A fitted model's guesses for real and hypothetical materials:

| compound | space group | theory | Im ε_inter at ħω = 3 eV |
|---|---|---|---|
| Au3Sb | Pmmn | ML-DFT (r2SCAN) | 10.1 |
| PdPtSn2 | P21/m | ML-DFT (r2SCAN) | 11.8 |
| Ba₂Bi₄Zn | I4/mmm | ML-r2SCAN+rVV10 | 6.87 |
| Ho₂MgCu₂ | P4/mbm | ML-DFT (r2SCAN) | 8.7 |